Properties predicted by machine learning (not calculations).

When La3OS2 in #164 is calculated with ML-r2SCAN, the modulus of rigidity (G) is 44 GPa.
We ran ML-r2SCAN on NaPbMgInSe4 in Imma and found that its modulus of rigidity (G) is 29 GPa.
We ran ML-r2SCAN on CaZnF4 in Pnc2 and found that its modulus of rigidity (G) is 29 GPa.
When Ba6Li3PuNp2O18 in #225 is calculated with ML-r2SCAN+U, the modulus of rigidity (G) is 42 GPa.
When YPt3Rh3O8 (yttrium platinum rhodium oxide) in #164 is calculated with ML-r2SCAN, the modulus of rigidity (G) is 61 GPa.
When Y5SbTe4 in #87 is calculated with ML-r2SCAN+rVV10, the modulus of rigidity (G) is 31 GPa.
We ran ML-r2SCAN+U on FrCsKRhI3Cl3 in #36 and found that its modulus of rigidity (G) is 5 GPa.
We ran ML-PBEsol on intermetallic ZrVMn in #129 and found that its modulus of rigidity (G) is 48 GPa.